Surrogate-model predictions

{"formula": "Au(001) on ZrO2(111) (baddeleyite structure)", "xc": "ML-estimated r2SCAN+rVV10", "remark": "this method failed a lab check: a work of adhesion's change between two substrates", "reversible work per unit area to separate the interface into two free surfaces [J m-2]": 0.73}
{"formula": "CuAu (101)/Cu (100) junction", "xc": "ML-estimated r2SCAN+rVV10", "work per unit area to separate the interface into two free surfaces [J m-2]": 2.92}
{"formula": "Pd₂Ge (101̄0)/In₂S₃ (001) junction", "xc": "ML-estimated r2SCAN+rVV10", "remark": "this method failed a lab check: work of separation", "work per unit area to separate the interface into two free surfaces [J m-2]": 1.03}
{"formula": "BAs (110)/Xe (100) junction", "xc": "ML-estimated r2SCAN+rVV10", "work per unit area to separate the interface into two free surfaces [J m-2]": 0.17}
{"formula": "Ir₂P (110)/V₃Ge (110) junction", "xc": "ML-estimated r2SCAN+rVV10", "work per unit area to separate the interface into two free surfaces [J m-2]": 5.4}
{"formula": "Mo₃Ga (100)/Zr₂InN (101̄0) junction", "xc": "ML-estimated r2SCAN+rVV10", "work per unit area to separate the interface into two free surfaces [J m-2]": 2.7}
{"formula": "film of Pb (001) on Ta-terminated Ta₂AlC (0001)", "xc": "ML-estimated r2SCAN+rVV10", "remark": "this method has passed no lab check, and failed one on pairs that react", "reversible work per unit area to separate the interface into two free surfaces [J m-2]": 2.55}
{"formula": "Cs (111)/Ti₆O (0001) junction", "xc": "ML-estimated r2SCAN+rVV10", "work per unit area to separate the interface into two free surfaces [J m-2]": 0.85}